# Predictions of a model fitted to DFT for possibly hypothetical materials (not first-principles results)

With ML-r²SCAN with HSE06 band edges, we obtain for Hᵢ in tetragonal Zr₃Ba₄O₁₀ [I4/mmm, no. 139] (Δμ at the growth limit of lowest defect ΔH_f) (remark: further charges may be stable) a formation energy ΔE_f with the Fermi level at the center of the bandgap of 0.67 eV.
With ML-r²SCAN+rVV10 with HSE06 band edges, we obtain for V on Si's site in SiS2 [Ibam] (in the growth that favours it most) (remark: further charges may be stable) a formation energy ΔE_f with the Fermi level at the center of the bandgap of 1.17 eV.
With an ML model of the study of a defect (r²SCAN, against HSE06's band edges, with one trapped carrier's self-interaction removed), we obtain for Ni_Si in cubic SiSe₂ [I-43m, no. 217] (remark: further charges may be stable) a mid-gap defect formation energy in the most favourable chemical-potential limit of 1.25 eV.
Calculations on Teᵢ in tetragonal Ba₅Te₃Se₂ [I-4m2, no. 119] (Δμ at the growth limit of lowest defect ΔH_f) with ML-r²SCAN with HSE06 band edges (remark: further charges may be stable) yield a formation energy ΔE_f with the Fermi level at the center of the bandgap of 1.59 eV.
Calculations on Zr_Cu in monoclinic HgCuYSrO₄ [P2/m, no. 10] with an ML model of the study of a defect (r²SCAN, against HSE06's band edges) (remark: further charges may be stable) yield a mid-gap defect formation energy in the most favourable chemical-potential limit of 4.50 eV.
With ML-r²SCAN with HSE06 band edges, we obtain for Siᵢ in orthorhombic CaSr₃Si₂ [Ibam, no. 72] (Δμ at the growth limit of lowest defect ΔH_f) (remark: further charges may be stable) a formation energy ΔE_f with the Fermi level at the center of the bandgap of 1.52 eV.
With ML-r²SCAN with HSE06 band edges, we obtain for Ba on Rb's site in RbSn2(VO4)3 [R-3] (in the growth that favours it most) (remark: further charges may be stable) a formation energy ΔE_f with the Fermi level at the center of the bandgap of -0.59 eV.
With ML-r²SCAN with HSE06 band edges, we obtain for Ba on Cs's site in Cs2AlTiO3N [R3] (in the growth that favours it most) (remark: further charges may be stable) a formation energy ΔE_f with the Fermi level at the center of the bandgap of -0.12 eV.